According to ML-r²SCAN+rVV10, Cu(001) on MgGa2O4(001) (spinel structure) (remark: this method failed a lab check) has a Young–Dupré contact angle of 123 deg. According to ML-r²SCAN+rVV10, the RuAl(110)–BiOCl(001) interface (remark: this method failed a lab check) has a Young–Dupré contact angle of 145 deg. According to ML-r²SCAN+rVV10, Re(0001) on Al-ended Ti2AlN(0001) (211 MAX structure) (remark: this method failed a lab check) has a Young–Dupré contact angle of 69 deg. According to ML-r²SCAN+rVV10, the Pd(001)–GaN(10−10) interface (remark: this method failed a lab check) has a Young–Dupré contact angle of 81 deg. At the ML-r²SCAN+rVV10 level, the NiAl(110)–SrMoO₄(112) interface (remark: this method failed a lab check) shows a Young–Dupré contact angle of 131 deg. At the ML-r²SCAN+rVV10 level, the Ti(0001)–MoSi₂(101) interface (remark: this method failed a lab check) shows a Young–Dupré contact angle of 21 deg. At the ML-r²SCAN+rVV10 level, the Mo(110)–LaB₆(111) interface (remark: this method failed a lab check) shows a Young–Dupré contact angle of 94 deg. At the ML-r²SCAN+rVV10 level, the Sb(0001)–Sn-terminated Zr₂SnC(0001) interface (remark: this method failed a lab check) shows a Young–Dupré contact angle of 0 deg. At the ML-r²SCAN+rVV10 level, Pb(001) on GeO2(101) (rutile structure) (remark: this method failed a lab check) shows a Young–Dupré contact angle of 41 deg. At the ML-r²SCAN+rVV10 level, CoAl(110) on La2O3(0001) (A-type sesquioxide structure) (remark: this method failed a lab check) shows a Young–Dupré contact angle of 125 deg. According to ML-r²SCAN+rVV10, the Al(111)–Ta₂Si(101) interface (remark: this method failed a lab check) has a Young–Dupré contact angle of 0 deg. According to ML-r²SCAN+rVV10, Pt3Sn(111) on W-ended W2B(001) (CuAl2 structure) (remark: this method failed a lab check) has a Young–Dupré contact angle of 0 deg. At the ML-r²SCAN+rVV10 level, the Co(0001)–Co-terminated CoSi(111) interface (remark: this method failed a lab check) shows a Young–Dupré contact angle of 61 deg. At the ML-r²SCAN+rVV10 level, the CoAl(110)–NaTaO₃(010) interface (remark: this method failed a lab check) shows a Young–Dupré contact angle of 139 deg. According to ML-r²SCAN+rVV10, the CuZn(110)–Ti-terminated Ti₃AlC₂(0001) interface (remark: this method failed a lab check) has a Young–Dupré contact angle of 0 deg. According to ML-r²SCAN+rVV10, Pb(001) on Zr-ended ZrB2(0001) (aluminium diboride structure) (remark: this method failed a lab check) has a Young–Dupré contact angle of 0 deg. At the ML-r²SCAN+rVV10 level, Ir(001) on Ta-ended Ta2N(10−11) (ε-Fe2N structure) (remark: this method failed a lab check) shows a Young–Dupré contact angle of 36 deg. At the ML-r²SCAN+rVV10 level, the Pd(111)–B-terminated HfB₂(0001) interface (remark: this method failed a lab check) shows a Young–Dupré contact angle of 0 deg. At the ML-r²SCAN+rVV10 level, the Cr(110)–RhSi(001) interface (remark: this method failed a lab check) shows a Young–Dupré contact angle of 77 deg. According to ML-r²SCAN+rVV10, the Rh(111)–TiSi-terminated Ti₅Si₃(10−11) interface (remark: this method failed a lab check) has a Young–Dupré contact angle of 23 deg. According to ML-r²SCAN+rVV10, the W(110)–V-terminated V₃Si(111) interface (remark: this method failed a lab check) has a Young–Dupré contact angle of 75 deg. According to ML-r²SCAN+rVV10, the Hf(0001)–B-terminated YB₂(0001) interface (remark: this method failed a lab check) has a Young–Dupré contact angle of 0 deg. According to ML-r²SCAN+rVV10, the TiN(001)–SrMoO₄(001) interface (remark: this method failed a lab check) has a Young–Dupré contact angle of 121 deg. At the ML-r²SCAN+rVV10 level, the Al(001)–YTaO₄(010) interface (remark: this method failed a lab check) shows a Young–Dupré contact angle of 118 deg.